Learned estimates of DFT results (not simulated directly):

At the ML-r2SCAN with HSE06 band edges level, the Mg_{Lu} defect in CaSiLu2O6 [R-3, rhombohedral] (remark: further charges may be stable) shows a (0/-1) charge transition level above the VBM of 1.16 eV. According to ML-r2SCAN+rVV10 with HSE06 band edges, the Pd(100)/1L-BiOI contact (remark: this method failed a lab check) has a barrier height Φ_Bn of -0.24 eV. According to ML-r2SCAN+rVV10, P213 RhSi(110) on P63/mmc MoSe2(0001) (remark: this method failed a lab check) has a work per unit area to separate the interface into two free surfaces of 0.51 J m-2. According to ML-r2SCAN with hybrid band edges, amorphous Lu2O3 on GaSb (remark: a learned potential made the glass; this method failed a lab check) has a conduction band offset (CBO, Lu2O3 relative to GaSb) of 2.12 eV. According to ML-r2SCAN+rVV10 with HSE06 band edges, Al(001) bonded to SrO(001) has a barrier height Φ_Bn of 1.36 eV. According to ML-r2SCAN with HSE06 band edges, the 3C-SiC(001)–La2Ni3 interface (remark: this method failed a lab check) has a barrier height Φ_Bn of 0.53 eV. At the ML-r2SCAN+rVV10 level, the (20-1) facet of IrSr8O2 [C2/m, monoclinic] shows a work function of 2.79 eV. According to ML-r²SCAN, crystalline ZrAlN2 on amorphous Al2O3 with 4.5 O/nm² between them (remark: a learned potential made the glass; this method failed a lab check) has an effective work function of 3.78 eV.